Surrogate-model predictions

- CSi [No. 186], migration of the In_{Si}–Vac_{Si} pair, 4H, net charge 0: surrogate HSE migration barrier 6.35 eV
- m-HfO₂, pair made of a lanthanum atom occupying a hafnium lattice site and beryllium in an interstitial position (La_{Hf}–Beᵢ): ML-estimated HSE binding energy of the complex for (La_{Hf}-Beᵢ) (q = +2) from La_{Hf} (q = 0) + Beᵢ (q = +2) (energy released on pairing) 0.29 eV
- corundum (Al₂O₃), pair made of manganese in an interstitial position and nickel in an interstitial position (Mnᵢ–Niᵢ): surrogate HSE binding energy of the complex for (Mnᵢ-Niᵢ) (q = +1) from Mnᵢ (q = +1) + Niᵢ (q = 0) (energy released on pairing) 0.88 eV
- monoclinic ZrO2 [P21/c], F on O's site next to Fe on Zr's site: surrogate HSE (remark: shallow levels aren't counted) (0/+1) level relative to the valence band maximum 0.97 eV